Approximate values from a learned model for possibly hypothetical materials:

Within ML-DFT (r2SCAN), an In/6H-SiC(000-1) Schottky contact is found to have an areal energy density of the interface of 1.55 J m-2. Si on B's site in Tm3B5O12 in Pmna (in the growth that favours it most) was studied in ML-r²SCAN with HSE06 band edges (remark: further charges may be stable), where its formation energy (EF = Eg/2) equals 0.10 eV. AlGa3N4(010) [Cm] [wurtzite (11-20)] with a Ni2Si(100) [Pnma] overlayer was studied in ML-r²SCAN+rVV10 with HSE06 band edges (remark: this method failed a lab check), where its Schottky barrier Φn equals 1.60 eV. SmMo6S8 (10-10) in R-3 was studied in ML-RPBE, where its RPBE-calculated nitrogen adsorption energy ΔE_N* equals 0.79 eV. a NiAs/GaP(001) Schottky contact was studied in ML-DFT (r2SCAN), where its areal energy density of the interface equals 0.93 J m-2. Within ML-DFT (r2SCAN), Ag and Sn on each other's sites in Ag5Sn2 in C2/c (charge: 0) is found to have a formation energy of a close antisite pair of 0.20 eV. Within ML-r²SCAN+U, Ca2Co3O8 in P-1 is found to have a hole effective mass mp* of 4.1 m₀. K2CdGeSe4 (100) in I-4 was studied in ML-DFT (r2SCAN), where its IP equals 5.85 eV. Bi2Te3(0001) [R-3m] with a ScPt(110) [Pm-3m] overlayer was studied in ML-r²SCAN+rVV10 with HSE06 band edges (remark: this method failed a lab check), where its Schottky barrier Φn equals -0.76 eV. Within ML-DFT (r2SCAN), Li28Cr3Cu7B30 in C2/m is found to have a formation energy from the elements of -0.21 eV/atom. A neutral N vacancy in Mo5N6 in P63/mcm (N-rich) was studied in ML-DFT (r2SCAN), where its formation enthalpy equals 1.77 eV. ZnIrF6 in P-1 was studied in ML-PBEsol+U, where its static k value equals 6.19. The (110) surface of Zn2As4Pt6Pb5 in Imma was studied in ML-DFT (r2SCAN), where its CO adsorption energy (r2SCAN) equals -1.14 eV. a Cu3VSe4(110) [P-43m]/Si3N4(11-20) [P63/m] stack was studied in ML-r²SCAN+rVV10 with HSE06 band edges, where its VBO (Cu3VSe4 relative to Si3N4) equals 1.35 eV. Rb3KBe2F8 in R3 was studied in ML-hybrid DFT (HSE06), where its estimated band gap equals 8.84 eV. Within ML-r²SCAN, quasi-harmonic to first order, Rb3B6O10Br in R3m is found to have a mean linear thermal expansion coefficient at 300 K from r2SCAN of 12.8 10⁻⁶/K.